Surrogate-model predictions

formula	functional	ideal work of separation (W_sep) [J/m^2]
hexagonal TaB2(10-11)/tetragonal WSi2(001)	ML-predicted r2SCAN+rVV10	2.71